{"formula": "ZrAuAsNi", "sg": "P63mc", "xc": "ML-DFT-r2SCAN", "ρλ product along the best axis [×10⁻¹⁶ Ω m²]": 30.3}
{"formula": "Y3RhFe8", "sg": "R3m", "xc": "ML-DFT-r2SCAN", "interband contribution to ε_2 at 2 eV": 23.2}
{"formula": "SrNb2As2", "sg": "I4/mmm", "xc": "ML-DFT-r2SCAN", "interband contribution to ε_2 at 0.5 eV": 12.8}
{"formula": "Sr9La3B4Ir4", "sg": "Pmn2_1", "xc": "ML-DFT-r2SCAN", "spectral width of the hyperbolic regime [eV]": 0.000}
{"formula": "Hg2Pt2SF6", "sg": "Fd-3m", "xc": "ML-r2SCAN+U", "elastic stiffness C11 [GPa]": 101}
{"formula": "fcc Au(111) on top of CaCu5-type YCo5(10-10), coincidence cell 2", "xc": "ML-r2SCAN+rVV10", "contact potential across the interface [eV]": 0.94}
{"formula": "film of Re(0001) on Ca-ended CaTiO3(010) (orthorhombic perovskite structure)", "xc": "ML-r2SCAN+rVV10", "remark": "this method failed a lab check", "adhesion work (no more than twice the surface energy of the metal) [J/m2]": 1.19}
{"formula": "Ti4InWC2N", "sg": "Immm", "xc": "ML-DFT-r2SCAN", "total magnetic moment per atom [μB per atom]": 0.000}